# Values estimated by a neural network for possibly hypothetical materials (not first-principles results)

We ran ML-r2SCAN on ScTi4Ir5 (space group P4/mmm, #123) and found that its C_abs/V of a small sphere in water (400–700 nm) is 8.91 μm²/μm³.

When Zr4GaZn (space group P4/mcc, #124) is calculated with ML-r2SCAN, the C_abs/V of a small sphere in water (400–700 nm) is 17.2 μm²/μm³.

We ran ML-r2SCAN on Y4Cu5Zn3 (space group Pm, #6) and found that its C_abs/V of a small sphere in water (400–700 nm) is 24.2 μm²/μm³.

When Pt2AgZn2 (space group P4/mbm, #127) is calculated with ML-r2SCAN, the C_abs/V of a small sphere in water (400–700 nm) is 22.0 μm²/μm³.

We ran ML-r2SCAN on ScTiPt2 (space group R-3c, #167) and found that its C_abs/V of a small sphere in water (400–700 nm) is 18.8 μm²/μm³.

We ran ML-r2SCAN on SrZn5Al2 (space group Immm, #71) and found that its C_abs/V of a small sphere in water (400–700 nm) is 11.1 μm²/μm³.

When ScTi3Ni4 (space group R-3m, #166) is calculated with ML-r2SCAN, the C_abs/V of a small sphere in water (400–700 nm) is 12.6 μm²/μm³.

We ran ML-r2SCAN on MnPtZn2 (space group Pmmn) and found that its C_abs/V of a small sphere in water (400–700 nm) is 16.0 μm²/μm³.

We ran ML-r2SCAN on ZrNiCuAl (space group F-43m) and found that its C_abs/V of a small sphere in water (400–700 nm) is 13.1 μm²/μm³.

When PtSb4 (space group P4/nbm, #125) is calculated with ML-r2SCAN+rVV10, the C_abs/V of a small sphere in water (400–700 nm) is 10.4 μm²/μm³.

We ran ML-r2SCAN on Hf10ZrNi2Mo6Ir3 (space group P4/mmm, #123) and found that its C_abs/V of a small sphere in water (400–700 nm) is 14.1 μm²/μm³.

We ran ML-r2SCAN+rVV10 on PtRhO6 (space group R-3, #148) and found that its C_abs/V of a small sphere in water (400–700 nm) is 20.4 μm²/μm³.